Estimated by a model fitted to DFT

Within ML-predicted r2SCAN+rVV10, a NiSi<sub>2</sub>(110) [Fm-3m]/PtCoO<sub>2</sub>(01-12) [R-3m] stack is found to have a work of separation per unit area of 2.22 J m-2.
a ThTe(100) [Pm-3m]/YMg(110) [Pm-3m] stack was studied in ML-predicted r2SCAN+rVV10, where its work of separation per unit area equals 2.06 J m-2.
a RuAl(110) [Pm-3m]/FeAl<sub>3</sub>Si<sub>2</sub>(110) [Pbcn] stack was studied in ML-predicted r2SCAN+rVV10, where its work of separation per unit area equals 3.82 J m-2.
Within ML-predicted r2SCAN+rVV10, Aem2 Ta3S2(010) on Fm-3m Mg2Sn(110) (remark: this method failed a lab check: work of separation) is found to have a work of separation per unit area of 0.55 J m-2.
Pm-3m HoHg(110) on Pm-3m ScPt(111) was studied in ML-predicted r2SCAN+rVV10, where its work of separation per unit area equals 2.68 J m-2.
Within ML-predicted r2SCAN+rVV10, a TaMoN(001) [P4/nmm]/TbMg(100) [Pm-3m] stack is found to have a work of separation per unit area of 2.25 J m-2.
a CuS<sub>2</sub>(100) [Pa-3]/FeAl<sub>3</sub>Si<sub>2</sub>(001) [Pbcn] stack was studied in ML-predicted r2SCAN+rVV10, where its work of separation per unit area equals 3.3 J m-2.
Within ML-predicted r2SCAN+rVV10, a ZrSi(010) [Cmcm]/HfB<sub>2</sub>(11-20) [P6/mmm] stack is found to have a work of separation per unit area of 3.42 J m-2.
Within ML-predicted r2SCAN+rVV10, Tl(0001) on PbF2(111) (fluorite structure) (remark: this method failed a lab check: a work of adhesion's change between two substrates) is found to have an interface separation energy of 0.45 J m-2.
Within ML-predicted r2SCAN+rVV10, a PtSe<sub>2</sub>(0001) [P-3m1]/LaCd(100) [Pm-3m] stack is found to have a work of separation per unit area of 2.36 J m-2.
a PdTe<sub>2</sub>(0001) [P-3m1]/MoO<sub>2</sub>(100) [P4<sub>2</sub>/mnm] stack was studied in ML-predicted r2SCAN+rVV10, where its work of separation per unit area equals 0.45 J m-2.
Within ML-predicted r2SCAN+rVV10, Ag(001) on HfO2(100) (polar orthorhombic hafnia structure) (remark: this method failed a lab check: a work of adhesion's change between two substrates) is found to have an interface separation energy of 0.73 J m-2.